# Learned estimates of DFT results for known or invented materials (not simulated directly)

KBe5Al4B11O28 (P2) (at 300 K) was studied in ML-r²SCAN, where its lattice thermal conductivity without isotope scattering equals 19.7 W/mK.
Within ML-r²SCAN, rhombohedral Bi₆O₁₂S (R-3) is found to have a mean κ_lat at room temperature with no phonon–isotope scattering (r2SCAN phonon BTE) of 1.46 W/mK.
orthorhombic AgBr₄Cs₂Cu (Fddd) (calculated at 300 K) was studied in ML-r2SCAN+rVV10, where its lattice thermal conductivity without isotope scattering equals 0.292 W/mK.
Within ML-r2SCAN+rVV10, orthorhombic CuP₂Te₂Zn₃ (Pnma) (calculated at 300 K) is found to have a lattice thermal conductivity without isotope scattering of 1.81 W/mK.